Surrogate-model predictions for materials that may not exist

Sc2SrRh9 (space group R-3m) was studied in ML-DFT-r2SCAN, where its Re εr at 633 nm wavelength equals -13.7.
a Hf5Ge3 contact to β-Ga2O3(100) was studied in ML-r²SCAN with HSE06 band edges (remark: this method failed a lab check), where its barrier height ΦBp equals 4.08 eV.
Li4Te3Pt (space group Pc) (at 300 K) was studied in ML-DFT-r2SCAN, where its thermal-conductivity-weighted median phonon group velocity equals 1.41 km/s.
BaRuS3 (space group Cmcm) was studied in ML-DFT-r2SCAN, where its density of electronic states at εF equals 0.289 per eV per atom.